At the ML-r2SCAN meta-GGA level, zinc(II) carbonate (ZnCO<sub>3</sub>) (space group C2) shows a static dielectric constant ε<sub>0</sub> of 7.0. At the ML-r2SCAN meta-GGA level, HoNiSb (space group F-43m) shows a static dielectric constant ε<sub>0</sub> of 19.8. According to ML-r2SCAN+U and HSE06, Ti<sub>6</sub>OF<sub>11</sub> (space group Cm) has a static dielectric constant ε<sub>0</sub> of 8.2. At the ML-r2SCAN+U and HSE06 level, V<sub>4</sub>Mn<sub>2</sub>O<sub>13</sub> (space group P1) shows a static dielectric constant ε<sub>0</sub> of 13.3. At the ML-r2SCAN meta-GGA level, Na<sub>2</sub>CF<sub>3</sub> (space group P2<sub>1</sub>/m) shows a static dielectric constant ε<sub>0</sub> of 5.22. At the ML-HSE06 hybrid DFT level, Yb<sub>3</sub>AuO<sub>6</sub> (space group P-1) shows a static dielectric constant ε<sub>0</sub> of 13.9. According to ML-r2SCAN meta-GGA, Mg2SbN3 (space group C2/c) has a static dielectric constant ε<sub>0</sub> of 18.4. According to ML-r2SCAN+U, with HSE06's ε∞, MnNbSbO6 (space group P4/n) has a static dielectric constant ε<sub>0</sub> of 22.7. According to ML-r2SCAN meta-GGA, Ra<sub>3</sub>Mo<sub>2</sub>O<sub>9</sub> (space group R-3c) has a static dielectric constant ε<sub>0</sub> of 18.0. According to ML-r2SCANh, ScGa<sub>8</sub>GeSb<sub>8</sub>As<sub>2</sub> (space group P-1) has a static dielectric constant ε<sub>0</sub> of 15.5. At the ML-r2SCAN meta-GGA level, lithium gallium oxide (LiGaO<sub>2</sub>) (space group P4<sub>2</sub>/mnm) shows a static dielectric constant ε<sub>0</sub> of 7.1. At the ML-r2SCAN meta-GGA level, Ba(BF<sub>4</sub>)(PF<sub>6</sub>) (space group P-62m) shows a static dielectric constant ε<sub>0</sub> of 4.90.